Estimates, from a fitted model

ML-estimated energy gap [eV]
RbSc₀.₉₄In₀.₀₆S₂: 3.05
FeCs₄I₆: 2.87
CsSbIn₂Se₆: 1.88
Pt₂La₂O₇: 1.61
Pd₀.₈Ge₀.₂Cl₂: 2.00
Ag₂Ba₃Ge₂S₈ (I-43d, cubic): 2.69
Ta₄K₆S₂₅: 2.14
BiI₀.₈Br₀.₂: 0.20
Li₂S₀.₈₅Se₀.₁₅: 4.07
CaDy₂S₄: 2.81
RbAsWO₆: 3.53
SnAlSmO₅: 4.62
AlBO₄: 6.48
KYSeS5: 2.21
Hg₃Rb₂S₄: 2.64
SnSO: 2.41
Zn₀.₂₅Cu₀.₇₅GeO₃: 2.79
Mg0.97Fe0.03O: 5.21
CrO₆SbTe (P4₂nm, tetragonal): 2.57
Rb₀.₇K₀.₃LuS₂: 3.93
SrZr(VO4)2: 2.91
NaZnAl₃H₁₂: 5.26
K8P4Sn: 1.07
ZnMgSrN₂: 2.17